These calculated values have been blurred a little, so none is exact

approximate HSE06 run on 3C-silicon carbide in F-43m, No. 216, silicon-vacancy-assisted migration of silicon-site oxygen, q=0, unpaired electrons: 2 (remark: The search reached its limit of time before it had tried every likely hop, so a lower path is likelier than usual; In r2SCAN the search met a form with two or more host atoms on other elements' sites, 4.7 eV under the path's top; The r2SCAN search in 128 sites also met a path whose top is at only about 6.1 eV; If the spin changes on the way, to 0 unpaired electrons, the barrier in r2SCAN could be as low as 4.90 eV, or lower if opposite spins part; If the spin changes on the way, to 0 unpaired electrons, the barrier in HSE06 could be as low as 5.23 eV, or lower if opposite spins part; In r2SCAN, in the smaller cell, this record's own spin lies at only 5.03 eV at the highest saddle of the path with 0 unpaired electrons) finished: E_m (3D) = 7.14 eV